Estimated by a model fitted to DFT

We ran ML-r²SCAN+rVV10 on Rb2PbCl6(111) [Fm-3m] covered by PbI2(0001) [P6_3mc] and found that its work of separation is 0.16 J/m^2. We ran ML-r²SCAN+rVV10 on Au(001) on AlN(11−20) (wurtzite structure) (remark: this method failed its lab check) and found that its work of separation is 1.49 J/m^2. We ran ML-r²SCAN+rVV10 on P(010) [Cmce] covered by HoTl(111) [Pm-3m] (remark: this method failed a lab check: work of separation) and found that its work of separation is 1.79 J/m^2. When Ta2C(0001) [P-3m1] covered by ScB12(110) [Fm-3m] is calculated with ML-r²SCAN+rVV10, the work of separation is 5.15 J/m^2. When Pd3Sn(110) [Pm-3m] covered by Pt3Ge(112) [I4/mcm] is calculated with ML-r²SCAN+rVV10, the work of separation is 3.45 J/m^2. When YSi(001) [Cmcm] covered by NbAu2(10-10) [P6/mmm] is calculated with ML-r²SCAN+rVV10, the work of separation is 3.12 J/m^2. We ran ML-r²SCAN+rVV10 on Na(110) [Im-3m] covered by LuMg(100) [Pm-3m] and found that its work of separation is 0.94 J/m^2. We ran ML-r²SCAN+rVV10 on Pd(001) on Si-ended W5Si3(110) (W5Si3 structure) (remark: this method has passed no lab check, and failed one on pairs that react) and found that its work of separation is 4.1 J/m^2. When CdZnTe2(100) [P-4m2] [zincblende (110)] covered by MgCl2(0001) [P-3m1] is calculated with ML-r²SCAN+rVV10, the work of separation is 0.16 J/m^2. We ran ML-r²SCAN+rVV10 on Co(100) [Fm-3m] covered by AuSn(0001) [P6_3/mmc] and found that its work of separation is 2.82 J/m^2. When AgGaSe2(110) [I-42d] covered by Ag(100) [Fm-3m] is calculated with ML-r²SCAN+rVV10 (remark: this method failed a lab check: work of separation), the work of separation is 1.03 J/m^2. We ran ML-r²SCAN+rVV10 on Na(110) on Ti-ended Ti5Si3(0001) (Mn5Si3 structure) (remark: this method has passed no lab check, and failed one on pairs that react) and found that its work of separation is 1.09 J/m^2. We ran ML-r²SCAN+rVV10 on SrGa2Te4(010) [Cccm] covered by YOF(0001) [R-3m] and found that its work of separation is 0.32 J/m^2. We ran ML-r²SCAN+rVV10 on Pa(101) [I4/mmm] covered by LiPd(10-10) [P-6m2] and found that its work of separation is 4.27 J/m^2. We ran ML-r²SCAN+rVV10 on Ga(010)/SiO2(100) (rutile structure) (remark: this method failed a lab check: a work of adhesion's change between two substrates) and found that its work of separation is 0.24 J/m^2. We ran ML-r²SCAN+rVV10 on W(110) on LaPO4(001) (monazite structure) (remark: this method failed a lab check: a work of adhesion's change between two substrates) and found that its work of separation is 1.12 J/m^2.